All results below come from a machine-learned surrogate that estimates what the named method would give; none is a calculation or measurement. Some random noise has been added.

Estimated r2SCAN+rVV10 relaxed adhesion energy (work per area to split the interface, minimized over which surface keeps the impurity) for an interface holding O at 2.6 atoms per nm² between Sn(100) and Al-ended 211 MAX-type V2AlC(0001) (remark: this method has passed no lab check, and failed one on pairs that react): 1.3 J/m2.
Our estimated r2SCAN+rVV10 estimate of the work of adhesion (energy per area to part the interface into relaxed surfaces, leaving the impurity where the energy is lower) for Pd(001) on W2C(111) (ζ-Fe2N structure) with 1.3e15 B atoms per square centimetre between them (remark: this method has passed no lab check, and failed one on pairs that react) is 3.7 J/m².
Note on the TiN(001)-on-MnP-type PtSi(111) interface carrying 7.5 atoms of S per square nanometre (remark: not checked against measurements): relaxed separation work with estimated r2SCAN is about 0.8 J/m2.
[estimated r2SCAN] The energy of segregation (dopant at the optimal interface site minus dopant in the semiconductor) for a substitutional Bi atom at the interface of Si(001) with an overlayer of BaGe (remark: an idealized interface) is about -1.7 eV.
According to estimated HSE06, the stepwise interstitial binding energy for the defect in Ge made by adding the Ag_i defect to a single Bi3V defect (remark: all defects neutral) equals 1.7 eV.
Our estimated r2SCAN estimate of the dopant segregation energy for substitutional Al on the Si site at the interface between amorphous SnO2 and Si(001) (remark: an idealized interface; a learned potential made the glass) is about -1.7 eV.
Note that the estimated HSE06 defect-pair binding energy (all species neutral, positive for attraction) for the Hf-on-Ge substitution immediately neighbouring Sn substituting for Ge in germanium is 0.86 eV.
With estimated HSE06, the pair binding energy (energy of the isolated neutral defects minus that of the neutral pair) for one Sc atom in place of a host Zn atom as a nearest neighbour of one Ni atom in an interstitial position in zinc-blende ZnSe is about 1.1 eV.
If estimated HSE06 is used for a vacancy with one C and one Sn on neighbouring lattice sites in silicon (remark: all defects neutral), the resulting overall binding energy is about 1.7 eV.
